Surrogate-model predictions

Formula & Functional & Remark & Interfacial work of separation [J m-2] \\
\hline
Li$_{2}$Te (111) deposited on BP (110) & ML-r2SCAN+rVV10 & - & 0.4 \\
Pd$_{2}$Si (11$\bar{2}$1) deposited on BaGeO$_{3}$ (001) & ML-r2SCAN+rVV10 & this method failed a lab check: work of separation & 1 \\
TiSi$_{2}$ (001) [Fddd] deposited on Li (110) & ML-r2SCAN+rVV10 & - & 1.7 \\
TiAl$_{3}$ (112) deposited on CoSi$_{2}$ (110) & ML-r2SCAN+rVV10 & - & 3.3 \\
CoSn$_{2}$ (101) deposited on LuMg (110) & ML-r2SCAN+rVV10 & - & 2.3 \\
P-3m1 PtSe2(0001) on I4/m Nb21S8(100) & ML-r2SCAN+rVV10 & - & 1.7 \\
Fm-3m Th(100) on Pnma CoB(210) & ML-r2SCAN+rVV10 & - & 3.8 \\
VNi$_{3}$ (101) deposited on La$_{2}$BiO$_{2}$ (101) & ML-r2SCAN+rVV10 & - & 2.4 \\
ZrS$_{3}$ (001) deposited on BaF$_{2}$ (110) & ML-r2SCAN+rVV10 & - & 0.3 \\
C2/c Ta2O5(100) on P63mc AlN(11-20) & ML-r2SCAN+rVV10 & - & 2.8 \\
Zr (0001)/Nb-terminated 211 MAX-type Nb$_{2}$AlC (0001) & ML-r2SCAN+rVV10 & this method has passed no lab check, and failed one on pairs that react & 4.6 \\
Al$_{4}$C$_{3}$ (0001) deposited on LiI (110) & ML-r2SCAN+rVV10 & - & 0.3 \\
NbIr (110) deposited on Zn (0001) & ML-r2SCAN+rVV10 & - & 3 \\
I4/mcm Nb5Si3(101) on Pnma IrGe(011) & ML-r2SCAN+rVV10 & - & 3.8 \\
TiO$_{2}$ (110) [P4$_{2}$/mnm] deposited on InTaO$_{4}$ (010) & ML-r2SCAN+rVV10 & - & 0.6 \\
ScGe (111) deposited on Rh (110) & ML-r2SCAN+rVV10 & - & 4.1 \\
P42/mnm Ti2N(110) on C2/m CoGe(110) & ML-r2SCAN+rVV10 & - & 4.2 \\
Cmc21 K2S3(100) on P42/nmc HfO2(100) & ML-r2SCAN+rVV10 & - & 0.8 \\
Cmcm SrSn(001) on R-3m Ba3V2O8(0001) & ML-r2SCAN+rVV10 & this method failed a lab check: work of separation & 0.5 \\
RbSmSe$_{2}$ (10$\bar{1}$4) deposited on BiTaO$_{4}$ (100) & ML-r2SCAN+rVV10 & - & 0.9 \\
NbIr (100) deposited on Ba$_{2}$PCl (01$\bar{1}$2) & ML-r2SCAN+rVV10 & this method failed a lab check: work of separation & 1.5 \\
Mg (0001)/rhombohedral trifluoride-type AlF$_{3}$ (11$\bar{2}$0) & ML-r2SCAN+rVV10 & this method failed a lab check: a work of adhesion's change between two substrates & 0.4 \\
Nb$_{3}$Si (100) deposited on K (110) & ML-r2SCAN+rVV10 & - & 0.9 \\
LaRh$_{2}$ (111) deposited on Mo (100) & ML-r2SCAN+rVV10 & - & 3.6 \\